Approximate values: calculated results with some random noise added.

For the unrelaxed work of separation of NiTi on ZrO$_2$ (remark: a learned potential made the glass), approximate DFT (r2SCAN) yields about 3.7 J/m².
With the approximate hybrid DFT (HSE06) functional, the binding energy (positive if they attract) (Ti_Mg(0) + v_Mg(-2) → Ti_Mg–v_Mg(-2)) for a pair made of Ti substituting for Mg and a vacancy on the Mg sublattice in periclase (MgO) works out to about -0.2 eV.
Q: What is the approximate DFT (r2SCAN) segregation energy (from the interior of In0.25Ga0.75As) for C substituting for As at the In$_{0.25}$Ga$_{0.75}$As/GaAs(001) heterointerface (1.56×10¹⁴ cm⁻²)? A: 0.0 eV.
In the approximate hybrid DFT (HSE06) description of Pb in place of Ge at the interface of GaAs on Ge(001) (1.55×10¹⁴ per cm²), the segregation energy (from the interior of Ge) is about -0.3 eV.
If you need the unrelaxed work of separation for La$_3$Hf on HfO$_2$ (remark: a learned potential made the glass), approximate DFT (r2SCAN) gives about 3.6 J/m².
Within the approximate hybrid DFT (HSE06) approximation, the energy relative to the main interface site (as an interstitial, in the interior of In0.5Ga0.5P) for H as an interstitial at the interface of In0.5Ga0.5P on GaAs(001) (1.56×10¹⁴ per cm²) takes the value about -0.04 eV.
The approximate DFT (r2SCAN) data give the energy relative to the main interface site (in place of Ge, in the second atomic layer of Si0.5Ge0.5) for Br as an interstitial at the interface of Si0.5Ge0.5 on Si(110) (1.19×10¹⁴ per cm²) (remark: another sort of site lies lower; the alloy is an ordered stand-in) as about -0.16 eV.
Within approximate hybrid DFT (HSE06), the metastable transition level below conduction band (0/-1) for Se on As's site next to a vacancy of As in zinc-blende GaAs (F-43m) (remark: the host may rearrange around Se_As–v_As(0); Se_As–v_As can rearrange into a lower defect) comes to about -0.14 eV.
For the shift of the electron barrier for Sn_Si in the film at the a-Ti$_{0.33}$Si$_{0.67}$/Si interface (sample 3, site 1, neighbors: 4 Si), the approximate r2SCAN (VASP, relaxed, force limit: 0.01, k points: 4, spin orbit: False) value is about -0.07 eV.
